Task: estimate the ML-r2SCAN+rVV10 with HSE06 band edges result for the zircon-type ZrSiO₄(100)/orthorhombic Na₂PtO₂(011) heterointerface, lattice match 2.
Answer: valence offset (film less substrate) -3.35 eV

Q: What does ML-r2SCAN+rVV10 give for Cs2Se (Fm-3m)?
A: The mean lattice thermal conductivity with one isotope of each element at 300 K by the Boltzmann equation in r2SCAN is 1.45 W/(m K).

Q: What does ML-HSE06 give for InAgSb (F4̄3m, #216)?
A: The estimated band gap is 0.00 eV.

Q: What does ML-r2SCAN+rVV10 give for SnO₂-Al₂O₃-SrO glass (molar ratio 87.8:5.8:6.3) (remark: a learned potential made the glass)?
A: The Young's modulus is 125 GPa.

Q: What does ML-r2SCAN give for Zr3Ti3Te5Se2 (I4/mmm)?
A: The phonon-limited resistivity at 300 K is 101 μΩ cm.

Task: estimate the ML-r2SCAN result for Ti3Mn2Cd (P422).
Answer: bulk modulus 89 GPa

Q: What does ML-r2SCAN+rVV10 give for Nb2Te5 (Cmcm)?
A: The plasma frequency is 1.81 eV.

Q: What does ML-r2SCAN+rVV10 with HSE06 band edges give for monolayer SnS2 on Sb(0001) (remark: this method failed a lab check)?
A: The electron barrier is 0.21 eV.

Q: What does ML-r2SCAN+U give for Ca2SnMoO6 (C2/m)?
A: The hole mass is 6.7 m_e.

Task: estimate the ML-r2SCAN result for the Al₁₄Na₃Ge₂(001) surface (I4/mmm, #139).
Answer: work function 2.64 eV

Task: estimate the ML-HSE06 result for the ZrZnSiO₅(010) surface (Cm, #8) (from the bulk band edges).
Answer: ionization energy 8.47 eV

Q: What does ML-r2SCAN give for TiCo2NiB (P4/mmm)?
A: The estimated band gap is 0.00 eV.

Task: estimate the ML-HSE06 result for La₄GaAsPdSe₄ (P4mm, #99).
Answer: estimated band gap 0.00 eV

Task: estimate the ML-r2SCAN result for Pr₂(C₂O₄)(HNO₃)₂·4H₂O (P1̄, #2) (remark: 4f levels left out).
Answer: estimated band gap 4.01 eV

Q: What does ML-r2SCAN with hybrid band edges give for a Ta₀.₉Ru₀.₁O₂.₄₅/GaP gate stack (remark: a learned potential made the glass; this method failed a lab check)?
A: The electron barrier is 0.51 eV.

Task: estimate the ML-r2SCAN+rVV10 result for RhSbCl₆ (P1, #1).
Answer: hole mass 3.6 m_e